These calculated values have been blurred a little, so none is exact.

The grain-boundary segregation free energy ΔG_seg obtained with approximate r2SCAN for the Ag(Zn) alloy at 550 K is -0.06 eV.
We report the approximate r2SCAN grain-boundary segregation free energy ΔG_seg for the Ti(Li) alloy at 550 K as about -0.13 eV.
This section concerns the Ag(I) alloy at 850 K, whose grain-boundary segregation free energy ΔG_seg in approximate r2SCAN is -0.8 eV.
At the approximate r2SCAN level, the grain-boundary segregation free energy ΔG_seg for the Rh(P) alloy at 800 K is -1.24 eV.
The table lists the approximate r2SCAN grain-boundary segregation free energy ΔG_seg for Sc in Cu at 850 K as -0.8 eV.
